## orthorhombic Ba$_{5}$In$_{4}$Si (space group No. 65)
ML-DFT (r2SCAN) results
lowest plasmon energy: 9.3 eV

## orthorhombic Ti$_{11}$Zn$_{3}$PdAu$_{3}$ (space group No. 65)
ML-DFT (r2SCAN) results
lowest plasmon energy: 13.8 eV